Task: estimate the ML-DFT (r2SCAN) result for Ga2NiAg6Bi3Au12 in P4/mmm.
Answer: Drude plasma frequency 5.54 eV

Task: estimate the ML-DFT (r2SCAN) result for Rb4Nb2Sn4RuPtAu2 in I-4c2.
Answer: K_0 32.5 GPa

Task: estimate the ML-r2SCAN+rVV10 result for amorphous Zr68Si32 oxide (remark: a learned potential made the glass).
Answer: formation energy per atom (E_form) -3.41 eV atom⁻¹

Task: estimate the ML-r2SCAN+rVV10 result for amorphous yttrium zirconium silicon lutetium oxynitride (Zr/(Y+Zr+Si+Lu) = 0.29, Si/(Y+Zr+Si+Lu) = 0.1, Lu/(Y+Zr+Si+Lu) = 0.09, N/(N+O) = 0.29) (remark: a learned potential made the glass).
Answer: formation energy per atom (E_form) -3.09 eV atom⁻¹

Task: estimate the ML model of the study of adsorption in HSE06+D4 (starting from r2SCAN+rVV10's structures) result for the (1 0 1) surface plane of Al₂TaZr₂ in P4/mbm.
Answer: HSE06-D4 adsorption energy of CO -3.28 eV

Task: estimate the ML-DFT (r2SCAN) result for LaBiO3 in R-3.
Answer: predicted E_g 3.35 eV

Task: estimate the ML-r2SCAN+rVV10 result for iron(110) on a tetragonal zirconia-structured hafnium oxide (001) substrate (remark: this method failed a lab check).
Answer: work of separation 1.79 J/m^2

Task: estimate the ML-r2SCAN+rVV10 result for NpSc₂K₃Se₆ in C2/c.
Answer: electron band mass 0.74 m_e

Task: estimate the ML-DFT (r2SCAN) result for Pd solute in Ta at 400 K.
Answer: grain boundary segregation free energy -0.58 eV

Task: estimate the ML-r2SCAN+rVV10 with HSE06 band edges result for VNi₃(001)/strontium oxide (100), coincidence cell 2 (remark: this method failed a lab check).
Answer: n-type barrier height 0.76 eV

Task: estimate the ML-r2SCAN+rVV10 result for Sr₃P₄(010) covered by potassium bismuth sulfide (112̄0) (remark: this method failed a lab check).
Answer: work of separation 0.77 J/m^2

Q: What does ML-DFT (r2SCAN) give for silica with a V₃Pt metal gate (remark: a learned potential made the glass; this method failed a lab check)?
A: The effective gate work function φ_m,eff is 4.22 eV.

Q: What does ML-HSE06 + spin-orbit coupling give for ZnₓCd₁₋ₓTe (x = 0.1875)/zinc telluride (substrate: CdTe(110)) (remark: this method failed a lab check)?
A: The conduction band offset (ZnTe relative to Zn₀.₁₈₇₅Cd₀.₈₁₂₅Te) is 0.17 eV.

Task: estimate the ML-DFT (r2SCAN) result for the interface between lanthanum disilicide and indium phosphide (100).
Answer: interfacial energy σ -0.35 J/m^2

Q: What does an ML model of the study of a defect (r2SCAN+rVV10, against HSE06's band edges) give for Agᵢ in SnBeAg₂Te₃S in Cm (remark: further charges may be stable)?
A: The ΔH_f of the defect at E_F = E_VBM + E_g/2 in its most favorable growth limit is 0.83 eV.

Q: What does ML-DFT (r2SCAN) give for alumina with a crystalline Hf₃AlN₄ metal gate (remark: a learned potential made the glass; this method failed a lab check)?
A: The effective gate work function φ_m,eff is 4.51 eV.